Machine-learning estimates, not calculations

1. TiO2 in I41/amd, O-site F with an adjacent O vacancy in charge state +3, anatase: surrogate r2SCAN long-range migration barrier 1.27 eV
2. ZrSiO4 in I41/amd, titanium migration by the interstitial mechanism, zircon-type, charge +3: estimated r2SCAN hopping barrier for long-range diffusion 0.54 eV
3. bixbyite Y2O3, Te(i) in charge state +4: ML-r2SCAN rate-limiting migration barrier 2.11 eV
4. AlAs in F-43m, phosphorus hopping via vacancies, zinc-blende, on As's site, paired with a vacancy of As, charge -1: estimated r2SCAN hopping barrier for long-range diffusion 2.5 eV
5. BeO, interstitial Y in the +3 charge state, wurtzite: ML-estimated r2SCAN migration barrier 2.03 eV
6. GeO2 in P42/mnm, migration of interstitial S, rutile, charge -2: surrogate HSE06 migration barrier 0.65 eV
7. C in Fd-3m, Ru(i)^+2, diamond-cubic: ML-predicted r2SCAN hopping barrier for long-range diffusion 3.22 eV
8. GaP in F-43m, Si migration by the vacancy mechanism, zinc-blende, on Ga's site, paired with a vacancy of Ga, charge -2: ML-estimated r2SCAN rate-limiting migration barrier 2.58 eV
9. AlN in P63mc, interstitial Hf diffusion, wurtzite, charge +4: estimated r2SCAN migration enthalpy 1.91 eV
10. LiTaO3 in R3c, interstitial Na diffusion, rhombohedral, charge +1: ML-r2SCAN migration energy 1.71 eV
11. TiC in Fm-3m, vacancy-assisted Br on Ti sites (with V_Ti), rock-salt: estimated r2SCAN migration barrier 5.06 eV
12. Ge in Fd-3m, Ta on the Ge site paired with a Ge vacancy with charge -2, diamond-cubic: ML-estimated HSE06 diffusion barrier 1.51 eV
13. Si2N2O in Cmc21, diffusing Cr interstitials carrying total charge 0, orthorhombic: ML-estimated r2SCAN migration barrier 0.45 eV
14. SiC, N atom at an interstitial site carrying total charge +3, 4H: ML-r2SCAN migration barrier 1.66 eV
15. β-Ga2O3, interstitial Br with charge +3: surrogate r2SCAN activation energy for migration 0.73 eV
16. WSe2, mobile interstitial Ru in the +1 charge state, bulk 2H: ML-predicted HSE06 diffusion barrier 1.29 eV
17. HfO2 in P21/c, vacancy-mediated Se_O (V_O partner) [0], monoclinic: estimated HSE06 long-range migration barrier 3.29 eV
18. cuprite Cu2O, mobile interstitial N in the +3 charge state: ML-r2SCAN activation energy for migration 0.85 eV
19. GaN in P63mc, interstitial Ta diffusion, wurtzite, charge +5: ML-estimated r2SCAN hopping barrier for long-range diffusion 1.88 eV
20. SiO2 in P3221, Ga migration by the interstitial mechanism, α-quartz, charge -1: ML-estimated r2SCAN migration barrier 0.67 eV
21. bixbyite Sc2O3, C_i with charge +2: estimated r2SCAN migration enthalpy 1.79 eV
22. bixbyite In2O3, Ti interstitial with charge +2: surrogate r2SCAN migration enthalpy 1.66 eV
23. zinc-blende ZnS, +2 state of Hf in interstitial configuration: ML-estimated r2SCAN migration barrier 1.2 eV
24. zinc-blende CdTe, substitutional Se on the Te sublattice diffusing with a Te vacancy carrying total charge -2: estimated HSE06 energy barrier for diffusion (excluding formation) 1.97 eV